ML-r2SCAN+rVV10 with HSE06 band edges gives the TiB2(0001)/t-ZrO2(100) contact (remark: this method failed a lab check) an E_c − E_F at the interface of 0.8 eV.
an ML model of a dielectric-dependent hybrid with spin–orbit coupling gives the junction between β-Ga1.25Al0.75O3 and β-AlGaO3 on a (010) β-Al0.5Ga1.5O3 substrate (remark: this method failed a lab check) a conduction band discontinuity ΔE_c (positive if higher in β-AlGaO3) of 0.3 eV.
ML-r2SCAN+U gives triclinic SnAg6Ga2Te3O9 in P-1 an α_V/3 at 300 K of 10 ppm/K.
ML-r2SCAN meta-GGA gives orthorhombic Ca2Si(0 0 1) in Pnma an IP of 2.7 eV.
ML-r2SCAN meta-GGA gives Ca9Co4Ag3Au2 in P4/mmm a modulus of rigidity (G) of 22 GPa.
ML-r2SCAN meta-GGA predicts that ZnTe(001) covered by MoAl5 has an interface energy E_int of 1.1 J/m2.
ML-r2SCAN+rVV10 predicts that a-Ge0.75Zn0.19Zr0.06O1.81 (remark: a learned potential made the glass) has an energy of formation of -1.8 eV/atom.
ML-PBEsol with spin–orbit coupling predicts that cubic RhTa3 in Pm-3n has an intrinsic resistivity at 300 K of 28 μΩ cm.
ML-r2SCAN+rVV10 gives the CaZrO3(001) (orthorhombic perovskite structure)/Be(0001) interface (remark: this method failed a lab check) a reversible work per unit area to separate the interface into two free surfaces of 1.4 J/m2.
ML-r2SCAN+rVV10 gives the (11-20) surface of HfAlB3O8 in P3m1 an IP of 7.4 eV.
ML-r2SCAN+U gives monoclinic Mn2Ca2O7 in C2/m (remark: without LO-TO splitting) a highest phonon wavenumber at q = 0 (without LO–TO splitting) of 914 cm⁻¹.
ML-r2SCAN+rVV10 with HSE06 band edges gives the ErMg(100)/Ca2Ta2O7(110) contact (remark: this method failed a lab check; 4f levels left out) an E_c − E_F at the interface of 0.5 eV.
ML-r2SCAN meta-GGA predicts that tetragonal BiIn4Au3Ba2 in P-4m2 has an ω_p of 3.8 eV.
an ML model of the study of a defect (r2SCAN+rVV10, against HSE06's band edges) predicts that interstitial Li in AgCuInGaTe4 in I-4 (remark: further charges may be stable) has a defect formation energy at mid-gap under the most favorable growth conditions of 0.8 eV.
ML-r2SCAN+rVV10 with HSE06 band edges gives the RuO2(100)/Ag2SO4(001) contact (remark: this method failed a lab check) an E_c − E_F at the interface of 1.6 eV.
ML-r2SCAN+U and HSE06 predicts that monoclinic NaAl(SO4)F·2H2O in P21/m has an ε(0) of 6.0.
ML-r2SCAN+rVV10 with HSE06 band edges gives a film of AlInAs2(100) [zincblende (110)] on CuInO2(11-20) a valence band discontinuity ΔE_v (positive if higher in AlInAs2) of 0.8 eV.
ML-r2SCAN meta-GGA predicts that orthorhombic Ga6ZnY in Cmmm has an estimated electronic band gap of 0.0 eV.
ML-r2SCAN meta-GGA gives Ge(001) covered by Mo2N an interface energy E_int of 1.2 J/m2.
ML-r2SCAN meta-GGA gives amorphous P13Ge8Sr54Se25 (remark: a learned potential made the glass) a static relative permittivity ε_r of 15.
ML-r2SCAN and r2SCAN+rVV10 predicts that Zn3Cd3Te4Se2 in Pca21 has an ε(0) of 10.
ML-r2SCAN meta-GGA predicts that SiGe(001) covered by Re2P has an interface energy E_int of 1.3 J/m2.
ML-r2SCAN meta-GGA gives largely disordered BeTi in contact with a-Al2O3, with 4.5 O/nm² at the interface (remark: a learned potential made the glass; this method failed a lab check) a metal gate effective work function of 3.7 eV.
ML-r2SCAN meta-GGA gives hexagonal GaTa8Ca2(0001) in P-6m2 a surface energy γ of 0.7 J/m2.